Mg3Ta2O8 [I41/a] by ML-HSE06, on the structure from r2SCAN+U => electronic permittivity 3.58
Rb₂MgZnF₆ [P4/mmm, tetragonal] by ML-DFT (r2SCAN) => static dielectric constant 7.0
GaAsO₄ [Imma, orthorhombic] by ML-DFT (r2SCAN) => static dielectric constant 9.6
body-centered cubic W, isolated Co impurity by ML-DFT (r2SCAN) => heat of solution from its element 1.19 eV
KBaVS₄ [Pnma, orthorhombic] by ML-r2SCAN+rVV10 (remark: without LO-TO splitting) => highest zone-center phonon frequency 514 cm-1
Nb₇Pd₆ [R3̄m, rhombohedral] by ML-DFT (r2SCAN) => bulk modulus 199 GPa
Pb₄TeSe₃ [Pm3̄m, cubic], F_Se center, in the growth limit that most favours this defect by ML-r2SCAN+rVV10 with HSE06 band edges (remark: further charges may be stable) => formation energy with Fermi level in mid gap 0.78 eV
Ba₁₂Ru₃WO₂₈ [P1̄, triclinic] by ML-r2SCANh => static dielectric constant 25.7
Mg2Cd2O3(OH)2 [P-3m1], interstitial Mg, in the growth that favours it most by ML-r2SCAN with HSE06 band edges (remark: further charges may be stable) => formation energy with Fermi level in mid gap 2.30 eV
Bi [R3̄m, rhombohedral], isolated Ga impurity by ML-r2SCAN+rVV10 => heat of solution from its element 0.59 eV
Gd₇Ni₃GeTe₃ [P2/m, monoclinic], neutral V_Ge center, germanium chemical potential at its upper limit by ML-DFT (r2SCAN) => formation energy 2.98 eV
GdTa₅Co₃O₁₇ [P2₁, monoclinic] by ML-r2SCAN+U (remark: without LO-TO splitting) => highest zone-center phonon frequency 892 cm-1
La₂Mn₈B [Amm2, orthorhombic] by ML-DFT (r2SCAN) => plasma frequency 1.38 eV
Ru(0001)/MgWO₄(1̄11) (wolframite type) stack by ML-r2SCAN+rVV10 with HSE06 band edges => electron barrier 1.04 eV
Sr₂VO₄F [P1̄, triclinic], (113)-oriented surface by ML-DFT (r2SCAN) => surface energy 0.55 J/m2
4H-SiC/Ta₀.₆Zr₀.₄O₂.₃ interface by ML-r2SCAN with hybrid band edges (remark: a learned potential made the glass; this method failed a lab check) => electron barrier 0.33 eV
monolayer InSe contacted by Bi(0001) by ML-r2SCAN+rVV10 with HSE06 band edges (remark: this method failed a lab check) => electron barrier 0.26 eV
NiAl(110)/Ti₂N(101) (anti-rutile type) stack by ML-r2SCAN+rVV10 (remark: this method failed a lab check) => work of separation 2.79 J/m²
amorphous Ti89Ru11 oxide by ML-DFT (r2SCAN) (remark: a learned potential made the glass) => static dielectric constant 30.8
MoReON₃H₂ [Pm, monoclinic] by ML-hybrid DFT (HSE06) => predicted band gap 1.03 eV
Na₁₀MoWN₂O₈ [Cmc2₁, orthorhombic] by ML-r2SCAN+U => predicted band gap 3.03 eV
KCo2Al9 [P6/mmm] by ML-DFT (r2SCAN) => predicted band gap 0.00 eV
amorphous As₃₁Ga₆Se₄₅Te₁₈ by ML-hybrid DFT (HSE06) (remark: a learned potential made the glass) => predicted gap without tail states 1.80 eV
RhSn2 [Cmce], Rh and Sn on each other's sites, charge: 0 by ML-DFT (r2SCAN) => energy to exchange two nearby atoms 2.83 eV